amorphous SiO2/HfO2 with an oxide layer of 75% Be and 25% Ta by ML-r²SCAN (remark: a learned potential made the glass; this method failed a lab check; the HfO2 is largely crystalline) → change in threshold voltage 0.103 V
Br5Ge3 in I4/mcm, V_{Ge}[0], Ge-rich by ML-r²SCAN → ΔEf 0.38 eV
Sc2Ti2ReIn (001) in P4/mmm by ML-GGA-PBEsol → surface energy γ 1.31 J/m2
BaAg2In (0001) in R-3m by ML-r²SCAN → surface energy γ 0.63 J/m2
monolayer HfS2 on Cu3Au(111) by ML-r²SCAN+rVV10 with HSE06 band edges (remark: this method failed a lab check) → n-type Schottky barrier height 0.27 eV
La5Mg8Si8 in C2/m, (001) surface by ML-r²SCAN → surface energy γ 0.93 J/m2
Pd(001)/B-terminated aluminium diboride-structured HfB2(0001) by ML-r²SCAN+rVV10 (remark: this method failed a lab check) → separation work 4.83 J/m2
YMg4ZrSn6 in Fmmm by ML-r²SCAN+rVV10 → ħω_p 4.32 eV